Estimated by a model fitted to DFT

1. trigonal HfS2(0001) on a cubic Cs2GeF6(111) substrate: estimated r²SCAN+rVV10 work per unit area to separate the interface into two free surfaces 0.19 J/m^2
2. orthorhombic PtGe(001) on a hexagonal MoN(10-11) substrate: estimated r²SCAN+rVV10 work per unit area to separate the interface into two free surfaces 2.71 J/m^2
3. tetragonal CuAl2(110) on a wurtzite CuI(0001)B substrate: estimated r²SCAN+rVV10 (remark: this method failed a lab check: work of separation) work per unit area to separate the interface into two free surfaces 0.35 J/m^2
4. cubic TaN(100) on a L12 ScRh3(100) substrate: estimated r²SCAN+rVV10 work per unit area to separate the interface into two free surfaces 4.19 J/m^2
5. D019 Ti3Al(10-10) on a hexagonal Dy(10-10) substrate: estimated r²SCAN+rVV10 work per unit area to separate the interface into two free surfaces 2.85 J/m^2
6. cubic LaH2(111) on a cubic V3Ge(111) substrate: estimated r²SCAN+rVV10 work per unit area to separate the interface into two free surfaces 2.55 J/m^2
7. cubic Ni3Ge(100) on a monoclinic ZnV2O6(10-1) substrate: estimated r²SCAN+rVV10 (remark: this method failed a lab check: work of separation) work per unit area to separate the interface into two free surfaces 1.94 J/m^2
8. Ta(110) on SnO(001) (litharge structure): estimated r²SCAN+rVV10 (remark: this method failed a lab check: a work of adhesion's change between two substrates) reversible work per unit area to separate the interface into two free surfaces 1.62 J/m^2
9. cubic perovskite SrMnO3(100) on a tetragonal Sr2ZnN2(001) substrate: estimated r²SCAN+rVV10 work per unit area to separate the interface into two free surfaces 3.46 J/m^2
10. CrB-type TaB(001) on a B2 TmTl(111) substrate: estimated r²SCAN+rVV10 work per unit area to separate the interface into two free surfaces 2.97 J/m^2
11. tetragonal Zr2Ni(211) on a tetragonal MnGa(001) substrate: estimated r²SCAN+rVV10 work per unit area to separate the interface into two free surfaces 3.81 J/m^2
12. hexagonal YSi2(11-20) on a cubic MgAu(111) substrate: estimated r²SCAN+rVV10 work per unit area to separate the interface into two free surfaces 1.72 J/m^2
13. face-centered cubic Al(100) on an orthorhombic YSi(010) substrate: estimated r²SCAN+rVV10 work per unit area to separate the interface into two free surfaces 1.79 J/m^2
14. hexagonal AlB2(10-11) on a tetragonal Tb2O2Te(103) substrate: estimated r²SCAN+rVV10 (remark: this method failed a lab check: work of separation) work per unit area to separate the interface into two free surfaces 1.23 J/m^2
15. MgCu2-type ScNi2(111) on a trigonal Ac2O3(0001) substrate: estimated r²SCAN+rVV10 (remark: this method failed a lab check: work of separation) work per unit area to separate the interface into two free surfaces 1.56 J/m^2
16. tetragonal Ti5Te4(110) on a monoclinic HfSe3(001) substrate: estimated r²SCAN+rVV10 (remark: this method failed a lab check: work of separation) work per unit area to separate the interface into two free surfaces 0.7 J/m^2
17. orthorhombic NiGe(101) on a cubic AlP(111)A substrate: estimated r²SCAN+rVV10 (remark: this method failed a lab check: work of separation) work per unit area to separate the interface into two free surfaces 1.74 J/m^2
18. MgCu2-type YNi2(111) on a trigonal TiTe2(0001) substrate: estimated r²SCAN+rVV10 work per unit area to separate the interface into two free surfaces 1.92 J/m^2
19. orthorhombic PtGe2(110) on a hexagonal MgB2(10-10) substrate: estimated r²SCAN+rVV10 work per unit area to separate the interface into two free surfaces 2.09 J/m^2
20. MgCu2-type YNi2(110) on a hexagonal TiSe(10-10) substrate: estimated r²SCAN+rVV10 work per unit area to separate the interface into two free surfaces 2.19 J/m^2
21. trigonal ZrS2(0001) on a wurtzite-stannite Cu2CdSiS4(010) substrate: estimated r²SCAN+rVV10 work per unit area to separate the interface into two free surfaces 0.33 J/m^2
22. Fe(110) deposited on Zr-terminated SrZrO3(101): estimated r²SCAN+rVV10 (remark: this method failed a lab check: a work of adhesion's change between two substrates) reversible work per unit area to separate the interface into two free surfaces 1.69 J/m^2
23. cubic BaZrO3(110) on a γ-Mg2GeO4(110) substrate: estimated r²SCAN+rVV10 work per unit area to separate the interface into two free surfaces 3.18 J/m^2
24. cubic Laves phase YRh2(100) on an orthorhombic CaTiO3(010) substrate: estimated r²SCAN+rVV10 (remark: this method failed a lab check: work of separation) work per unit area to separate the interface into two free surfaces 2.21 J/m^2
25. cubic ZrMo2(111) on a face-centered cubic Pt(110) substrate: estimated r²SCAN+rVV10 work per unit area to separate the interface into two free surfaces 5.79 J/m^2
26. Pnma NiGe(011) on Pmn21 Cu2MgSiSe4(010): estimated r²SCAN+rVV10 (remark: this method failed a lab check: work of separation) work per unit area to separate the interface into two free surfaces 0.72 J/m^2
27. hexagonal SrAg5(0001) on a cubic YPt3(111) substrate: estimated r²SCAN+rVV10 work per unit area to separate the interface into two free surfaces 2.59 J/m^2
28. trigonal ZrTe2(0001) on an orthorhombic ScAlN2(100) [wurtzite (11-20)] substrate: estimated r²SCAN+rVV10 (remark: this method failed a lab check: work of separation) work per unit area to separate the interface into two free surfaces 0.67 J/m^2
29. cubic FeNi3(110) on an orthorhombic PdSe2(001) substrate: estimated r²SCAN+rVV10 (remark: this method failed a lab check: work of separation) work per unit area to separate the interface into two free surfaces 1.86 J/m^2
30. Pm-3m TmIn3(110) on P21/m ZrS3(001): estimated r²SCAN+rVV10 (remark: this method failed a lab check: work of separation) work per unit area to separate the interface into two free surfaces 1.43 J/m^2
31. orthorhombic Y3Ge4(001) on a face-centered cubic Pt(110) substrate: estimated r²SCAN+rVV10 work per unit area to separate the interface into two free surfaces 4.7 J/m^2
32. cubic LaPb3(110) on an α-GaF3(01-12) substrate: estimated r²SCAN+rVV10 (remark: this method failed a lab check: work of separation) work per unit area to separate the interface into two free surfaces 1.16 J/m^2